Please note that all values here are machine-learned estimates of the indicated method's results, not actual calculations or measurements. Some random noise has been added.

Next is substitutional Ba on the Te site directly beside N occupying one Mo site in MoTe2 monolayer, where surrogate HSE06 puts the association energy (energy released on pairing, with all species neutral) at about 2.4 eV.
Note on Bi substituting for Si located at the Si(001)/Lu (hcp) boundary (remark: an idealized interface): segregation energy (dopant energy at the best interface site minus that inside the semiconductor) with surrogate r2SCAN is about -1.2 eV.
When rutile-type OsO2(110) covered first with 3.3 F atoms per square nanometre and then with Ru(0001) (remark: not checked against measurements) is treated with surrogate r2SCAN, the work of separation (relaxed separated slabs minus the joined interface, per unit area, with the impurity on its preferred side) is 1.0 J/m².
We consider a complex of Hf substituting for Si and Cr in an interstitial position in zinc blende SiGe (an ordered alloy), for which the surrogate HSE06 binding energy (positive if they attract) (between neutral defects) is 1.4 eV.
Estimated minimum segregation energy (interface minus semiconductor interior, at the most favourable site) for interstitial Co placed at the WGe2-on-Si(001) interface (remark: an idealized interface) (surrogate r2SCAN): about -1.7 eV.
If you need the binding energy of the complex (isolated defects minus complex) for neutral defects for a complex of the aluminum interstitial and the nitrogen interstitial in α-germanium, surrogate HSE06 gives 3.1 eV.
With exchange and correlation described by surrogate HSE06, the association energy (neutral pair from neutral constituents, > 0 is attractive) for a copper–oxygen defect pair (Cu$_{i}$–O$_{Sb}$) in zinc blende GaSb (F-43m) is 0.94 eV.
Evaluating the binding energy of the complex for neutral defects (isolated defects minus complex) for the Cd(Si)–Pd(Si) complex in silicon with surrogate HSE06 gives about 1.3 eV.
Checked the surrogate r2SCAN film-substrate work of separation (including relaxation, with the impurity remaining on the surface where it is more stable) for an interface holding 2.5 atoms of B per square nanometre between Sc(0001) and Ta-terminated CuAl2-type Ta2B(001) (remark: not checked against measurements) and got 3.7 J/m².
For a system consisting of a substitutional N atom at the interface of Si(001) with an overlayer of a-Ta0.6Si0.4O2.3 (remark: an idealized interface; a learned potential made the glass), the surrogate r2SCAN dopant segregation energy is -1.3 eV.
Entry for the carbon interstitial adjacent to a manganese dopant on a lanthanum site in A-La2O3: surrogate HSE06 pair binding energy for neutral pair from neutral constituents (positive if bound) = about 3.12 eV.
The table lists the surrogate r2SCAN work of adhesion (energy per area to part the interface into relaxed surfaces, leaving the impurity where the energy is lower) for the interface between Re(0001) and wolframite-type MgWO4(-111) containing B at 6.0 atoms per nm² (remark: not checked against measurements) as 1.02 J/m².
Surrogate r2SCAN | Ti at an interstitial site at the Y3Ge5/Si(111) interface (remark: an idealized interface) | energy of segregation (dopant at the optimal interface site minus dopant in the semiconductor) | -0.60 eV
In surrogate r2SCAN, the work of separation associated with delafossite-type PdCoO2(01-12) covered first with 8.7e14 H atoms per square centimetre and then with Rh(111) (remark: not checked against measurements) is about 1.27 J/m².
The value we adopt for the surrogate r2SCAN dopant segregation energy (best interface site relative to the semiconductor interior, negative if the interface is preferred) of Sb on the Ge sublattice at the junction of CoSi2 and Ge(111) (remark: an idealized interface) is -1.1 eV.
What does surrogate HSE06 give for the binding energy (positive if they attract) (between neutral defects) of a Ni-for-Si substitution next to interstitial Ni in zinc blende Si0.5Ge0.5 (F-43m, ordered alloy structure)? 1.8 eV.
